Every entry in this file is a machine-learned estimate of what the listed functional would return, not a calculated or measured result. Some random noise has been added.

Note on one Sc atom in place of a host Si atom and the Cl_Si substitutional defect side by side in Si (Fd-3m) (remark: all defects neutral): defect-defect binding energy with ML-HSE06 is 3.53 eV.
For silicon with the Cl interstitial sitting right next to substitutional Re on the Si site, the binding energy (energy released when two neutral defects form a neutral pair) at the ML-HSE06 level of theory is 1.5 eV.
Next is a single Fe atom replacing Si in the first coordination shell of F at a site normally held by Ge in SiGe, ordered as zinc blende (the real alloy is random), where ML-HSE06 puts the binding energy (cost of moving the two defects far apart, all species neutral) at 2.22 eV.
Entry for a defect pair in Si with one Cr atom in an interstitial position next to Cl at an interstitial site (remark: all defects neutral): ML-HSE06 defect-defect binding energy = about -0.04 eV.
For the total complex binding energy (summed formation energies of the neutral constituents minus that of the neutral cluster) of a vacant site bordered by two In and one P in substitutional positions in silicon, ML-HSE06 yields about 5.0 eV.
Property: pairwise binding energy; system: one Cd atom in place of a host Si atom adjacent to an extra Zr atom between lattice sites in SiGe (F-43m) (remark: all defects neutral); ML-HSE06 value: about 2.0 eV.
For the incremental interstitial binding energy of a vacant site bordered by four Bi in substitutional positions in Ge (Fd-3m) after capturing an extra Mo atom between lattice sites (remark: all defects neutral), ML-HSE06 yields 0.8 eV.
The entry for one Nb atom in an interstitial position held at a vacant site bordered by four In in substitutional positions in silicon (remark: all defects neutral) records the ML-HSE06 binding energy of the added interstitial as 0.84 eV.
When the Ca_Si substitutional defect and O substituting for Ge side by side in SiGe (remark: all defects neutral) is treated with ML-HSE06, the pair binding energy is 3.41 eV.
ML-HSE06 defect binding energy (pair and separate parts all uncharged, positive means bound) for substitutional Be directly beside the O_i defect in silicon: about 1.05 eV.
For a system consisting of a single Ni interstitial added to the dopant-decorated vacancy Se3V in Si (remark: all defects neutral), the ML-HSE06 interstitial trapping energy is about 1.9 eV.
The value we adopt for the ML-HSE06 neutral complex binding energy of the nearest-neighbour pair of the Cd-on-Ge substitution and an extra Mn atom between lattice sites in Ge is 1.8 eV.
For the defect-defect binding energy of the nearest-neighbour configuration of an interstitial Fe atom and an interstitial Ni atom in SiGe, ordered as zinc blende (the real alloy is random) (remark: all defects neutral), ML-HSE06 yields 0.92 eV.
[ML-HSE06] The pair dissociation energy (energy needed to split the neutral pair into isolated neutral defects) for an extra Ru atom between lattice sites immediately neighbouring substitutional In on the Si site in silicon is 1.4 eV.
The neutral-pair binding energy for the first-neighbour pair formed by a single Ni atom replacing Si and interstitial Cu in SiGe (F-43m), according to ML-HSE06, is 1.74 eV.
